Surrogate-model predictions

| Compound | Symmetry | System | Method | Migration barrier [eV] |
|---|---|---|---|---|
| Nb | - | helium diffusing interstitially | ML-r2SCAN meta-GGA | 0.12 |
| Si | - | migration of the Sn_Si–V_Si pair, q = +1 | surrogate r2SCAN meta-GGA | 1.66 |
| bixbyite In2O3 | Ia-3, #206 | nickel diffusing interstitially, q = 0 | ML-estimated HSE06 hybrid DFT | 0.98 |
| OZn | - | molybdenum diffusing interstitially, q = +3 | ML-predicted r2SCAN meta-GGA | 1.21 |
| 3C-CSi | F-43m, #216 | phosphorus diffusing interstitially, q = 0 | ML-predicted r2SCAN meta-GGA | 1.6 |
| bixbyite O3Y2 | Ia-3, #206 | migration of the Cu_Y–V_Y pair, q = -4 | ML-estimated HSE06 hybrid DFT | 2.39 |
| bulk 2H-Se2W | P6_3/mmc, #194 | ruthenium diffusing interstitially, q = +1 | ML-estimated r2SCAN meta-GGA | 1.23 |
| MgO | Fm-3m | Ag migration by the vacancy mechanism, rock-salt, on Mg's site, paired with a vacancy of Mg, charge -3 | estimated r2SCAN meta-GGA | 1.95 |